| Formula | Space group | System | Method | Remark | Result |
|---|---|---|---|---|---|
| PtTe<sub>2</sub>/1L-SnS junction | - | - | ML-r2SCAN+rVV10 with HSE06 band edges | this method failed a lab check | n-type barrier height 1.2 eV |
| Si<sub>16.3</sub>Mg<sub>16.3</sub>Y<sub>7.7</sub>Ti<sub>2.6</sub>O<sub>39.3</sub>N<sub>17.7</sub> glass | - | - | ML-HSE06 | a learned potential made the glass | estimated band gap including tail states 3.7 eV |
| monoclinic SnPtSb | No. 14 | - | ML-r2SCAN | - | modulus of elasticity in shear 55 GPa |
| orthorhombic Y<sub>2</sub>BaSe<sub>4</sub> | No. 63 | - | ML-r2SCAN | without LO-TO splitting | highest-frequency Γ mode without LO–TO splitting 228 cm^-1 |
| Ba5CaSb2As | P-43m | - | ML-r2SCAN+rVV10 | - | modulus of elasticity in shear 12 GPa |
| trigonal Y<sub>5</sub>ScSiSn<sub>2</sub>Mo (10-10) | No. 157 | - | ML-r2SCAN | - | work function 3.1 eV |
| hexagonal PbI<sub>2</sub> (0001) [4H polytype]/cubic GaN (110) heterostructure | - | - | ML-r2SCAN+rVV10 with HSE06 band edges | - | barrier height for holes going from PbI<sub>2</sub> to GaN -0.4 eV |
| Ba3Hf8In18Ga2Co5 | C2/c | - | ML-r2SCAN | - | estimated electronic band gap 0.0 eV |
| trigonal Zr<sub>10</sub>La<sub>2</sub>PS<sub>17</sub> (11-20) | No. 157 | - | ML-r2SCAN | - | surface formation energy 0.8 J/m^2 |
| YScO<sub>3</sub>/PbTi<sub>x</sub>Ge<sub>1−x</sub>O<sub>3</sub> (x = 0.5) interface (substrate: CaHfO<sub>3</sub>(001)) | - | - | an ML model of a dielectric-dependent hybrid with spin–orbit coupling | this method failed a lab check | barrier height for holes going from YScO<sub>3</sub> to PbTi<sub>0.5</sub>Ge<sub>0.5</sub>O<sub>3</sub> -1.0 eV |
| Mg2SiSe4 | I-4 | neutral Se vacancy, Se-rich | ML-r2SCAN+rVV10 | - | formation energy E<sub>f</sub> 3.0 eV |
| Pd5B2 on AlGaSb2(001) | - | - | ML-r2SCAN | - | interfacial energy 0.0 J/m^2 |